Machine-learning estimates for possibly hypothetical materials (not calculations).

Ca2NF (space group Fd-3m), Te on F's site; ML-hybrid DFT (HSE06) (remark: further charges may be stable); trap level E$_t$ − E$_v$ (0/-) 0.87 eV
Ba2GeTe2Se2 (space group P21/m), Al on Ge's site; ML-r²SCAN+rVV10 with HSE06 band edges (remark: further charges may be stable); trap level E$_t$ − E$_v$ (0/-) 0.25 eV
SrMg2S3 (space group P-3m1), C on S's site; ML-hybrid DFT (HSE06) (remark: further charges may be stable); trap level E$_t$ − E$_v$ (0/-) 1.86 eV
Ag$_2$Ga$_2$Te$_3$S (space group C2, no. 5), tellurium vacancy; ML-DD-RSH-CAM (remark: further charges may be stable); trap level E$_t$ − E$_v$ (0/-) 1.08 eV
BaLaAuTeSe$_2$ (space group Cmcm, no. 63), tellurium-site carbon; ML-hybrid DFT (HSE06) (remark: further charges may be stable); trap level E$_t$ − E$_v$ (0/-) 0.58 eV
YSc$_3$Ga$_{12}$N$_{16}$ (space group C2/c, no. 15), nitrogen-site selenium; ML-hybrid DFT (HSE06) (remark: further charges may be stable); trap level E$_t$ − E$_v$ (0/-) 3.09 eV
K$_2$MoO$_3$ (space group P-3, no. 147), oxygen vacancy; ML-r²SCAN with HSE06 band edges (remark: further charges may be stable); trap level E$_t$ − E$_v$ (0/-) 2.75 eV
SrCN$_2$ (space group R-3m, no. 166), strontium-site lithium; ML-r²SCAN with HSE06 band edges (remark: further charges may be stable); trap level E$_t$ − E$_v$ (0/-) 1.06 eV
Zn$_2$TeSe (space group I-42d, no. 122), tellurium-site nitrogen; ML-hybrid DFT (HSE06) (remark: further charges may be stable); trap level E$_t$ − E$_v$ (0/-) 0.05 eV
MgGa$_2$SiSb$_4$ (space group I-42m, no. 121), antimony vacancy; ML-hybrid DFT (HSE06) (remark: further charges may be stable); trap level E$_t$ − E$_v$ (0/-) 0.49 eV
Ti$_2$Se$_9$ (space group P-1, no. 2), selenium-site antimony; ML-hybrid DFT (HSE06) (remark: further charges may be stable); trap level E$_t$ − E$_v$ (0/-) 0.76 eV
Y$_3$GaTe$_6$ (space group Cmc2$_1$, no. 36), gallium on the tellurium site; ML-r²SCAN with HSE06 band edges (remark: further charges may be stable); trap level E$_t$ − E$_v$ (0/-) 1.09 eV
Cd$_9$Sn$_3$P$_{10}$ (space group I-42d, no. 122), phosphorus on the cadmium site; ML-hybrid DFT (HSE06) (remark: further charges may be stable); trap level E$_t$ − E$_v$ (0/-) 1.07 eV
AgSnBO4 (space group I-4), Sn vacancy; ML-hybrid DFT (HSE06) (remark: further charges may be stable); trap level E$_t$ − E$_v$ (0/-) 1.04 eV
SrTe (space group Fm-3m, no. 225), tellurium-site bromine; ML-r²SCAN+rVV10 with HSE06 band edges (remark: further charges may be stable); trap level E$_t$ − E$_v$ (0/-) 2.82 eV
BeSnAsP (space group P1, no. 1), tin-site calcium; ML-r²SCAN with HSE06 band edges (remark: further charges may be stable); trap level E$_t$ − E$_v$ (0/-) 0.07 eV